Machine-learning estimates, not calculations

When C on O's site next to Li on Al's site in α-Al2O3 (R-3c) is calculated with ML-estimated hybrid DFT (HSE06) (remark: shallow levels aren't counted), the E(+3/+4) - E_VBM is 1.74 eV.